Estimated by a model fitted to DFT

Formula  Theory  Work of separation [J/m2]
tetragonal platinum manganese (101) deposited on rhombohedral HgIn(10-14)  surrogate r2SCAN+rVV10  2
Pnma Co2Si(001) on P42/mnm MoO2(101)  surrogate r2SCAN+rVV10  2.4